Ni<sub>7</sub>As<sub>2</sub>Te (space group I4/mmm, #139); ML-r2SCAN; visible light transmittance of a 10 nm film: 33.3 %
Zr2TiAlFe2Po4 (space group R3); ML-r2SCAN; visible light transmittance of a 10 nm film: 26.3 %
Co<sub>3</sub>Ni (space group Pmmn, #59); ML-r2SCAN; visible light transmittance of a 10 nm film: 11.5 %
Ba6Ga2Ag3Ge (space group P21/m); ML-r2SCAN; visible light transmittance of a 10 nm film: 38.5 %
Ca<sub>2</sub>Zr<sub>3</sub>Sb<sub>9</sub>Pd<sub>3</sub> (space group P1, #1); ML-r2SCAN; visible light transmittance of a 10 nm film: 22.8 %
Sr2Pd4In3C (space group P-4m2); ML-r2SCAN; visible light transmittance of a 10 nm film: 40.4 %
Na<sub>2</sub>FeGe (space group Cmcm, #63); ML-r2SCAN; visible light transmittance of a 10 nm film: 30.4 %
CrWTa<sub>2</sub>C<sub>3</sub> (space group Cm); ML-r2SCAN; visible light transmittance of a 10 nm film: 21.8 %
Y<sub>4</sub>GaN<sub>3</sub> (space group P6<sub>3</sub>/mmc, #194); ML-r2SCAN; visible light transmittance of a 10 nm film: 59.8 %
Zn<sub>2</sub>Ga<sub>2</sub>IrRh<sub>2</sub> (space group P2<sub>1</sub>, #4); ML-r2SCAN; visible light transmittance of a 10 nm film: 26.0 %
Ca<sub>2</sub>CuRh<sub>6</sub> (space group P-3m1, #164); ML-r2SCAN; visible light transmittance of a 10 nm film: 20.2 %
Cd6Pt2Ga (space group Immm); ML-r2SCAN; visible light transmittance of a 10 nm film: 26.5 %
Mg<sub>2</sub>Pd<sub>2</sub>Sn (space group P4/mbm, #127); ML-r2SCAN; visible light transmittance of a 10 nm film: 28.1 %
Sn<sub>2</sub>Pd<sub>9</sub>Cu (space group P4/mmm, #123); ML-r2SCAN; visible light transmittance of a 10 nm film: 20.4 %
La3Co2Sn7 (space group I41/amd); ML-r2SCAN; visible light transmittance of a 10 nm film: 21.8 %
Sc2Si2AgPd2Pt (space group P4/nmm); ML-r2SCAN; visible light transmittance of a 10 nm film: 31.4 %